These calculated values have been blurred a little, so none is exact.

The short answer is that the approximate HSE06 with spin–orbit coupling CBO (In₀.₀₆₂₅Al₀.₉₃₇₅P₀.₆₈₇₅Sb₀.₃₁₂₅ relative to In₀.₂₅Al₀.₇₅As₀.₁₂₅P₀.₈₇₅) for In₀.₂₅Al₀.₇₅As₀.₁₂₅P₀.₈₇₅/In₀.₀₆₂₅Al₀.₉₃₇₅P₀.₆₈₇₅Sb₀.₃₁₂₅, pseudomorphic on GaAs(001) is 0.15 eV.
The electron barrier height shift for the Si₀.₅Ge₀.₅/amorphous Ti₀.₅₀(Si,Ge)0.50 interface (sample 12) with As in place of Si at site 2 of layer 3 (neighboring atoms: 2 Ge and 2 Si), according to approximate HSE06 (VASP, unrelaxed), is -1.05 eV.
Density functional theory with approximate DFT-HSE06 puts the metastable double donor level (+/2+) below Ec for the (Hᵢ + Te_{As}) complex in zinc-blende AlAs (#216) (remark: Te_As–H_i(+2) is lower with its parts further apart) at about 1.24 eV.
Result for Si on Zn's site next to Sn on Zn's site in wurtzite ZnO (P63mc), approximate DFT-HSE06 level, E_bind for neutral pair from neutral constituents (positive = bound): about 0.70 eV.
For the free energy of grain boundary segregation of As-doped Pt at 700 K, approximate DFT-r2SCAN yields about -0.7 eV.
Within approximate DFT-r2SCAN, the ΔE_seg (Si₀.₅Ge₀.₅ bulk → interface) for the Si₀.₅Ge₀.₅/Si(111) interface containing Li interstitials (1.95 × 10¹⁴ atoms per square centimeter) (remark: the alloy is an ordered stand-in) comes to about -0.03 eV.
Within the approximate DFT-r2SCAN approximation, the solute-vacancy binding energy (positive = attractive) for Nb-vacancy-assisted migration of Nb-site Pd in bcc Nb takes the value about 0.20 eV.
The approximate DFT-r2SCAN E_seg,min for Li in hcp Co at 550 K is about -0.3 eV.
The E_bind for neutral pair from neutral constituents (positive = bound) that approximate DFT-HSE06 assigns to the (Y_{Sn} + Na_{Sn}) complex in romarchite (SnO) is 0.5 eV.
Turning to C on O's site next to In on Hf's site in monoclinic HfO2 (P21/c), the approximate DFT-HSE06 metastable acceptor level (−/0) below Ec amounts to about 2.46 eV.
For Cu(111)/phosphorene monolayer, the ideal work of separation (unrelaxed) expected from approximate r2SCAN+rVV10 is 1.39 J m-2.
Next is the (N_{O} + Lu_{Hf}) complex in monoclinic HfO₂ (#14), where approximate DFT-HSE06 puts the E_bind for neutral pair from neutral constituents (positive = bound) at 1.9 eV.
For the electron barrier height shift of the Si₀.₅Ge₀.₅/amorphous Ti₀.₅₀(Si,Ge)0.50 interface (sample 12) with P in place of Si at site 2 of layer 3 (neighboring atoms: 2 Ge and 2 Si), approximate HSE06 (VASP, unrelaxed) yields about -1.1 eV.
The approximate r2SCAN with HSE06 band edges data give the hole Schottky barrier for ZrNi2Ga on ZnO(0001) (remark: this method failed its lab check) as 3.45 eV.
In the approximate DFT-HSE06 description of interstitial S diffusion in zinc-blende ZnTe (-2 charge state), the E_mig for 3D diffusion is about 1.30 eV.
As for Se in place of Ge or Si at the interface of Si0.75Ge0.25 on Si(110) (1.19×10¹⁴ per cm²) (remark: the alloy is an ordered stand-in), the energy at the Ge site in bulk Si₀.₇₅Ge₀.₂₅ relative to the main interface site with approximate DFT-r2SCAN comes out at 0.0 eV.
